Machine-learning estimates, not calculations

ML-estimated r2SCAN+rVV10 predicts that tetragonal CoPt (001) on top of oP10-CrB4 (001) has a work of separation per unit area of 4.6 J/m².
ML-estimated r2SCAN+rVV10 predicts that perovskite Ti3AlN (110) on top of orthorhombic ScGe (010) has a work of separation per unit area of 3.1 J/m².
ML-estimated r2SCAN+rVV10 gives rhombohedral HgIn (11-20) on top of fcc Cu (110) a work of separation per unit area of 2.1 J/m².
ML-estimated r2SCAN+rVV10 predicts that Cmcm ScGe(111) on Fm-3m LaSe(100) has a work of separation per unit area of 1.3 J/m².
ML-estimated r2SCAN+rVV10 gives tetragonal Ta2Ni (101) on top of hexagonal GaN (10-10) (remark: this method failed a lab check: work of separation) a work of separation per unit area of 3.1 J/m².
ML-estimated r2SCAN+rVV10 gives monoclinic Pt6Si5 (001) on top of α-W (111) a work of separation per unit area of 4.6 J/m².
ML-estimated r2SCAN+rVV10 gives α-Th (100) on top of orthorhombic Ag2SiO3 (001) (remark: this method failed a lab check: work of separation) a work of separation per unit area of 3.3 J/m².
ML-estimated r2SCAN+rVV10 predicts that tetragonal Ba4As2O (001) on top of cubic BaF2 (111) has a work of separation per unit area of 0.4 J/m².